Estimates, from a fitted model

For each compound: ML-estimated static dielectric constant; ML-estimated formation energy [eV/atom]; ML-estimated thermal conductivity κ [W/m·K]
Na4.9K0.1TaO5: 10 -2.28 2.02
Dy2VAgO6: 14 -2.87 1.59
MgZrV2S8: 17 -1.16 2.03
MgZrTa2S8: 36 -1.33 2.13
Tb2Pd2O7: 14 -2.14 4.88
BaW0.9S0.1O4: 10 -2.77 2.62
Tl3SbSe3: 34 -0.35 0.318
CaHf0.15Ti0.85O3: 220 -3.48 2.74
P-3m1 Sr3MnSb2O9: 17 -2.51 2.49
DyZrSbO6: 18 -3.05 5.2
Ba4Al6SO12: 10 -3.32 2.41
MgV2Pd3Pb3O12: 16 -1.65 1.60
P2_1/c NaYP2O7: 7.5 -2.99 1.99
BaSr2Ge2O7: 11 -2.77 1.87
Ba2LuSbO6: 19 -3.04 4.23
Sr3CaSn2O6: 16 -2.60 1.52